These notes report only estimates from a machine-learned model of what the named methods would give, not calculations or measurements. Some random noise has been added.

The ML-predicted HSE06 binding energy (positive if they attract) (between neutral defects) for a calcium–iron defect pair (Ca_Zr–Feᵢ) in monoclinic zirconium oxide is about 5.69 eV.
Method: ML-predicted HSE06; property: pair binding energy (positive means attraction) for neutral pair from neutral constituents; structure: Niᵢ-La(Ga) in zincblende gallium phosphide (F4̄3m, no. 216); value: about 0.32 eV.
Here the pairing energy (positive = bound) for neutral defects for a chromium-for-titanium substitution paired with a phosphorus-for-oxygen substitution in anatase TiO2 (I41/amd) is given by ML-predicted HSE06 as 1.3 eV.
The ML-predicted HSE06 data give the E<sub>b</sub> (neutral pair from neutral constituents, positive means attraction) for F substituting for P paired with Nb at an interstitial site in InP as 2.1 eV.
With ML-predicted HSE06, the binding energy for neutral pair from neutral constituents (positive = bound) for the complex formed by a vacancy on the O sublattice and Cl at the O position in rutile stannic oxide (P42/mnm) is -0.27 eV.
The ML-predicted HSE06 functional places the E_b for neutral pair from neutral constituents (> 0 is attractive) for a W(Zn)-Cl(i) pair in cubic zinc selenide at about 3.5 eV.
In this work, the binding energy (positive if they attract) (between neutral defects) for the Cl_N–V_Ga complex in wurtzite GaN at the ML-predicted HSE06 level is about 6.1 eV.
